Zr<sub>2</sub>Rh<sub>3</sub> [Fdd2], neutral vacant rhodium site (Va<sub>Rh</sub>), Rh-rich chemical potentials by ML-r2SCAN → formation energy without structural relaxation 2.22 eV
amorphous Fe67Al21B12 oxide by ML-r2SCAN+rVV10 (remark: a learned potential made the glass) → mean nearest-neighbour bond distance 1.914 angstrom